Estimates from a network trained on simulations for real and hypothetical materials (not calculations).

Crystal & Symmetry & Theory & Conduction band spin-splitting energy [meV] \\
\hline
Rb2Li2TiS4 & P42/mcm & ML-r2SCAN with spin–orbit coupling & 0 \\
LaPr6GdGa8O24 & P2/c & ML-r2SCAN with spin–orbit coupling & 0 \\
triclinic C$_{11}$H$_9$CuRuN$_3$O & No. 2 & ML-r2SCAN with spin–orbit coupling & 0 \\
triclinic In$_2$HgSe$_3$S & No. 1 & ML-r2SCAN with spin–orbit coupling & 0 \\
SrCdO2 & Pnma & ML-r2SCAN with spin–orbit coupling & 0 \\
ZnH23C25NCl6O12 & P-1 & ML-r2SCAN with spin–orbit coupling & 0 \\
orthorhombic BiMg$_3$O$_5$ (bismuth magnesium oxide) & No. 58 & ML-r2SCAN with spin–orbit coupling & 0 \\
tetragonal CsAgF$_6$ (cesium silver fluoride) & No. 132 & ML-r2SCAN with spin–orbit coupling & 0 \\
orthorhombic AuYSSe & No. 67 & ML-r2SCAN with spin–orbit coupling & 0 \\
tetragonal SnCs$_2$O$_2$Cl$_2$ & No. 139 & ML-r2SCAN with spin–orbit coupling & 0 \\
Sr2ZnZrSe5 & Cmc21 & ML-r2SCAN with spin–orbit coupling & 0 \\
C10H6F4I2As2Te & P-1 & ML-r2SCAN with spin–orbit coupling & 0 \\
rhombohedral K$_2$PbSe$_2$O$_6$ & No. 166 & ML-r2SCAN with spin–orbit coupling & 0 \\
orthorhombic HgBeO$_2$ (mercury beryllium oxide) & No. 33 & ML-r2SCAN with spin–orbit coupling & 0 \\
monoclinic Ba$_4$AsPBr$_2$ & No. 10 & ML-r2SCAN with spin–orbit coupling & 0 \\
RbLa2CuSeS3 & Cmcm & ML-r2SCAN with spin–orbit coupling & 0 \\